Estimates, from a fitted model

# ML-estimated second-order elastic constant C44 [GPa]; ML-estimated formation enthalpy [eV per atom]; ML-estimated Debye temperature [K]; ML-estimated hardness [GPa]; ML-estimated Young's modulus [GPa]
CdSi2 | 33.1 0.10 340 4.41 86
ScHgCN3 | 15.3 -0.50 280 4.87 76
SrS0.75Se0.25 | 29.6 -2.44 300 2.14 82
LuNiBC | 75 -0.60 430 9.3 227
Pt0.91Au0.09 | 82 0.03 240 1.25 179
Bi3.79S2.74Se0.26 | 26.1 -0.27 160 0.93 46.2
SmGaO3 | 100 -3.09 510 10.1 232
BaNaCl3 | 11.2 -2.62 230 0.443 32.5
AlIr4 | 166 -0.37 340 6.9 386
Ag0.9Au0.1 | 48.5 -0.02 220 1.69 92
Cs3B2Cl9 | 4.54 -1.72 130 0.70 10.8
LiCr0.95Y0.05O2 | 75 -2.45 680 8.1 209
In1.96Bi0.04O3 | 62 -1.88 410 8.6 168
Tl2WF6 | 9.5 -2.32 150 1.81 27.3
Zn2Ge | 39.9 -0.04 320 3.63 91
YIr2B2O | 71 -1.20 340 14.3 227
Al2Mo | 93 -0.29 530 7.2 233
CeC | 30.5 -0.47 290 6.7 103
NaHf3Fe3Cl19 | 9.5 -1.74 200 1.41 26.8
Ga3Sn | 22.9 -0.04 210 1.30 54
ScCe6Zn6 | 34.0 -0.32 200 1.57 60
Zr3Tb | 34.2 -0.06 250 1.52 89
EuZr6 | 32.7 -0.07 240 1.76 86
O5GeB2 | 57 -2.42 620 10.6 153
I-4 InTaS4 | 18.5 -0.85 200 2.64 40.7
GdV2Zn11 | 59 -0.19 330 4.47 138
Mn2.1Sn1.9 | 43.8 -0.09 300 3.38 109
Sr3N2 | 25.1 -0.70 290 3.45 69
Ti0.97Y0.03O2 | 86 -3.28 690 8.2 231
Ga4C3 | 82 0.16 520 9.2 219
Fe0.18Ni0.82 | 125 -0.08 450 1.33 219
Cs6MnCu2Cl14 | 5.0 -1.69 140 1.07 15.6